Q: What does ML-HSE06 give for MnNa$_4$Pu$_3$Se$_8$ (No. 166)?
A: The predicted band gap is 0.18 eV.

Q: What does ML-r²SCAN give for a-SiO$_2$/(Cs,Te)O$_x$/a-HfO$_2$ (Cs:Te = 50:50 in the interlayer) (remark: a learned potential made the glass; this method failed a lab check; the HfO2 is largely crystalline)?
A: The threshold shift is -1.497 V.

Q: What does ML-r²SCAN and r²SCAN+rVV10 give for K$_2$Si$_2$ (No. 71)?
A: The electronic permittivity is 4.92.

Q: What does an ML model of a dielectric-dependent hybrid + SOC give for CaHfO3/CaSnO3 on NaTaO3(001) (remark: this method failed a lab check)?
A: The hole barrier from the first layer into the second is 0.48 eV.

Task: estimate the ML-r²SCAN, quasi-harmonic to first order result for Al$_4$Co$_5$Si (No. 123).
Answer: mean linear thermal expansion at 300 K by r2SCAN 9.5 10⁻⁶/K

Q: What does ML-r²SCAN give for a neutral O vacancy in MnGe3O8 (Cmmm) (O-rich)?
A: The formation energy is 3.49 eV.

Task: estimate the ML-r²SCAN result for Co$_2$GaGe$_2$ (No. 15).
Answer: predicted band gap 0.00 eV

Task: estimate the ML-r²SCAN+rVV10 result for C$_{10}$H$_{14}$ClN$_3$O$_2$ (No. 9).
Answer: electron effective mass 7.1 m_e